Machine-learning estimates, not calculations

With ML-predicted HSE06, we obtain for a complex of Be on the Al sublattice and Ti on the Al sublattice at nearest-neighbour separation in sapphire (Al2O3) a binding energy (positive if they attract) (Fermi level at the conduction band's bottom) of -0.37 eV.

With ML-HSE06, we obtain for Mg on Zn's site next to interstitial Be in cubic ZnS a binding energy (positive if they attract) (between neutral defects) of 0.17 eV.

With surrogate HSE06, we obtain for F on O's site next to interstitial C in wurtzite BeO [P63mc] a binding energy (positive if they attract) (F_O(+1) + C_i(-2) → F_O–C_i(-1)) of 3.61 eV.

Calculations on B substituting for Hf paired with interstitial N in baddeleyite-type HfO2 with surrogate HSE06 yield a stabilization energy of the pair in B_Hf(0) + N_i(+2) → B_Hf–N_i(+2) of 3.41 eV.

With surrogate HSE06, we obtain for Sb migration by the interstitial mechanism in C [Fd-3m] (diamond-cubic, charge +3) an energy barrier for diffusion (excluding formation) of 5.08 eV.

Calculations on interstitial Be next to interstitial C in Hf0.5Zr0.5O2 in hafnia's polar orthorhombic form, with Hf and Zr in alternate (001) planes with estimated HSE06 yield a binding energy (positive if they attract) (between neutral defects) of 3.32 eV.

With estimated HSE06, we obtain for the Ba_C-Ti_C complex in 3C-SiC a pair binding energy for a Fermi level at the valence band's top of 0.24 eV.

With ML-estimated HSE06, we obtain for a complex of Ti at a Ga site and a Zn atom occupying a Ga site in zinc-blende GaP [F-43m] an association energy for Ti_Ga(+1) + Zn_Ga(-1) → Ti_Ga–Zn_Ga(0) of 0.42 eV.

With ML-HSE06, we obtain for the S_As-Na_i pair in zinc-blende GaAs (remark: shallow levels aren't counted) a thermodynamic charge transition level (+2/0) from the valence band of 1.12 eV.

With ML-estimated HSE06, we obtain for the nearest-neighbour configuration of Ag at a site normally held by Ge and substitutional Ti on the Ge site in quartz-type GeO2 (remark: shallow levels aren't counted) a 0/-1 thermodynamic level (from VBM) of 1.69 eV.

With ML-estimated HSE06, we obtain for calcium replacing a zirconium atom paired with a S_O substitution in monoclinic ZrO2 an energy lowering upon pairing, Ca_Zr(-2) + S_O(+2) → Ca_Zr–S_O(0) of 1.46 eV.

Calculations on Li on the Ga site paired with an extra, interstitial Co atom in α-GaN with ML-HSE06 yield an energy released by the reaction Li_Ga(-2) + Co_i(+1) → Li_Ga–Co_i(-1) of 1.93 eV.

With ML-HSE06, we obtain for interstitial H in charge state -1 in bulk 2H-WSe2 a migration energy of 0.72 eV.

With ML-estimated HSE06, we obtain for the Cl_O-Na_Si complex in HfSiO4 [I41/amd] (remark: shallow levels aren't counted) a ε(+1/0) referenced to the valence band edge of 1.28 eV.

Calculations on the interstitial N atom carrying total charge +1 in zinc-blende GaSb with ML-r2SCAN yield a rate-limiting migration barrier of 0.7 eV.

Calculations on the 0 state of Mn_i in Ga2O3 (β-phase) with ML-estimated HSE06 yield a migration barrier of 0.13 eV.

With ML-predicted HSE06, we obtain for diffusing Sn interstitials, q = +2 in zinc-blende ZnSe an activation energy for migration of 1 eV.

Calculations on Se in place of one O atom paired with a H interstitial in bixbyite In2O3 with ML-HSE06 yield a binding energy (positive if they attract) (Se_O(+2) + H_i(+1) → Se_O–H_i(+3)) of -0.46 eV.

Calculations on the Li_i defect and an interstitial Na atom side by side in cuprite Cu2O with ML-HSE06 yield a binding energy with the Fermi level at mid-gap of -0.43 eV.

With ML-estimated HSE06, we obtain for the La_Zr-V_Zr complex in zircon, ZrSiO4 (remark: shallow levels aren't counted) a ε(0/-1) − E_V of 1.33 eV.

With ML-r2SCAN, we obtain for S on the Ta site paired with a Ta vacancy in bcc Ta a kinetic barrier to long-range diffusion of 1.02 eV.

Calculations on a silicon atom occupying a sulfur site paired with tungsten on the molybdenum site in 2H-MoS2 with ML-estimated HSE06 yield a binding energy (positive if they attract) (Fermi level at the conduction band's bottom) of -0.1 eV.

Calculations on a single As atom replacing Si and the Li_Si substitutional defect side by side in α-quartz SiO2 with ML-predicted HSE06 yield a binding energy, neutral complex from neutral partners of 4.37 eV.

Calculations on substitutional carbon on the indium sublattice next to iodine replacing a phosphorus atom in zinc-blende InP with ML-HSE06 (remark: shallow levels aren't counted) yield a thermodynamic charge transition level (+1/-1) from the valence band of 1.33 eV.

Calculations on one O atom in place of a host Si atom with the Au_Si substitutional defect as its nearest neighbour in diamond cubic Si [Fd-3m] with ML-HSE06 yield a pair binding energy (Au_Si(0) + O_Si(+1) → Au_Si–O_Si(+1)) of 2.02 eV.

Calculations on interstitial fluorine diffusion in TiO2 [I41/amd] (anatase, charge +1) with ML-estimated r2SCAN yield an energy barrier for diffusion (excluding formation) of 1.55 eV.

With ML-HSE06, we obtain for gallium replacing an oxygen atom paired with interstitial cobalt in tetragonal SrTiO3 [I4/mcm] (remark: shallow levels aren't counted) a location of ε(+2/+1) above the valence band edge of 2.33 eV.

Calculations on Pd in interstitial configuration with charge +1 in rhombohedral LiTaO3 with ML-HSE06 yield a rate-limiting migration barrier of 1.36 eV.

With ML-estimated r2SCAN, we obtain for the +1 state of Y atom at an interstitial site in orthorhombic Si2N2O a migration barrier of 1.02 eV.

Calculations on migration of interstitial antimony in Si3N4 [P63/m] (β-phase, charge +1) with ML-estimated r2SCAN yield a migration barrier of 0.1 eV.

With ML-predicted HSE06, we obtain for N at a B site beside a Hf_B substitution in h-BN [P63/mmc] (remark: shallow levels aren't counted) a CBM-referenced depth of ε(+2/+1) of 4.82 eV.

With ML-estimated HSE06, we obtain for an extra, interstitial lithium atom beside tin in place of one zinc atom in wurtzite ZnO a neutral complex dissociation energy of 0.06 eV.